# Neural-network predictions for possibly hypothetical materials (not calculations)

a-AlOxNy (O:N = 23:77)
functional: ML-r2SCAN with HSE06's shift
remark: a learned potential made the glass; this method failed a lab check
predicted Tauc band gap: 3.9 eV

amorphous Hf50Li30Al20 oxide
functional: ML-r2SCAN with HSE06's shift
remark: a learned potential made the glass; this method failed a lab check
predicted Tauc band gap: 5.7 eV

a-Si₀.₆₈Ti₀.₁₆Ba₀.₁₆O₁.₈₄
functional: ML-r2SCAN with HSE06's shift
remark: a learned potential made the glass; this method failed a lab check
predicted Tauc band gap: 4.7 eV

a-Zr₀.₂₃As₀.₀₉Te₀.₆₈
functional: ML-r2SCAN with HSE06's shift
remark: a learned potential made the glass; this method failed a lab check
predicted Tauc band gap: 0.9 eV

a-BSiSrOxNy (B:Si:Sr = 46:37:17, O:N = 70:30)
functional: ML-r2SCAN with HSE06's shift
remark: a learned potential made the glass; this method failed a lab check
predicted Tauc band gap: 5.3 eV

a-In₀.₅₉Se₀.₄₁
functional: ML-r2SCAN with HSE06's shift
remark: a learned potential made the glass; this method failed a lab check
predicted Tauc band gap: 0.5 eV

a-Nb₀.₀₅As₀.₁₈P₀.₀₄Se₀.₇₃
functional: ML-r2SCAN with HSE06's shift
remark: a learned potential made the glass; this method failed a lab check
predicted Tauc band gap: 1.4 eV

In₂₁Ge₃₆Se₂₂S₂₁ glass (at.%)
functional: ML-r2SCAN with HSE06's shift
remark: a learned potential made the glass; this method failed a lab check
predicted Tauc band gap: 0.6 eV

a-Ga₀.₈₄Sn₀.₀₉In₀.₀₄W₀.₀₃O₁.₅₉
functional: ML-r2SCAN with HSE06's shift
remark: a learned potential made the glass; this method failed a lab check
predicted Tauc band gap: 3.3 eV

a-Al₀.₃₉Ta₀.₃₇La₀.₂₄O₁.₈₇
functional: ML-r2SCAN with HSE06's shift
remark: a learned potential made the glass; this method failed a lab check
predicted Tauc band gap: 5.1 eV

a-BSiOxNy (B:Si = 51:49, O:N = 51:49)
functional: ML-r2SCAN with HSE06's shift
remark: a learned potential made the glass; this method failed a lab check
predicted Tauc band gap: 5.0 eV

a-Al₀.₅₆Ti₀.₂₇Hf₀.₁₇O₁.₇₂
functional: ML-r2SCAN with HSE06's shift
remark: a learned potential made the glass; this method failed a lab check
predicted Tauc band gap: 4.3 eV

a-Ge₀.₂₉Te₀.₄₂S₀.₂₉
functional: ML-r2SCAN with HSE06's shift
remark: a learned potential made the glass; this method failed a lab check
predicted Tauc band gap: 0.8 eV

a-Ge₀.₁₁Sb₀.₀₈Se₀.₈₁
functional: ML-r2SCAN with HSE06's shift
remark: a learned potential made the glass; this method failed a lab check
predicted Tauc band gap: 1.5 eV

amorphous Fe69Hf31 oxide
functional: ML-r2SCAN with HSE06's shift
remark: a learned potential made the glass; this method failed a lab check
predicted Tauc band gap: 4.0 eV

a-Ag₀.₁₄Te₀.₄₆S₀.₄
functional: ML-r2SCAN with HSE06's shift
remark: a learned potential made the glass; this method failed a lab check
predicted Tauc band gap: 0.5 eV

amorphous In43Si33W24 oxide
functional: ML-r2SCAN with HSE06's shift
remark: a learned potential made the glass; this method failed a lab check
predicted Tauc band gap: 4.2 eV

amorphous Si56La38Al6 oxynitride with 39% N
functional: ML-r2SCAN with HSE06's shift
remark: a learned potential made the glass; this method failed a lab check
predicted Tauc band gap: 4.4 eV

a-Ca₀.₆₆Zr₀.₁₅Li₀.₁₂Si₀.₀₇O₁.₁₆
functional: ML-r2SCAN with HSE06's shift
remark: a learned potential made the glass; this method failed a lab check
predicted Tauc band gap: 5.0 eV

a-Li₀.₄₂Si₀.₄Al₀.₁₈O₁.₂₈
functional: ML-r2SCAN with HSE06's shift
remark: a learned potential made the glass; this method failed a lab check
predicted Tauc band gap: 6.4 eV

a-Si₀.₇₉Ti₀.₁₅B₀.₀₆O₁.₉₇
functional: ML-r2SCAN with HSE06's shift
remark: a learned potential made the glass; this method failed a lab check
predicted Tauc band gap: 5.1 eV

a-Si₀.₂₃P₀.₄Se₀.₃₇
functional: ML-r2SCAN with HSE06's shift
remark: a learned potential made the glass; this method failed a lab check
predicted Tauc band gap: 1.9 eV

a-Ge₀.₂₆Sb₀.₂₄Te₀.₅
functional: ML-r2SCAN with HSE06's shift
remark: a learned potential made the glass; this method failed a lab check
predicted Tauc band gap: 0.5 eV

amorphous Al64Sc36 oxide
functional: ML-r2SCAN with HSE06's shift
remark: a learned potential made the glass; this method failed a lab check
predicted Tauc band gap: 5.8 eV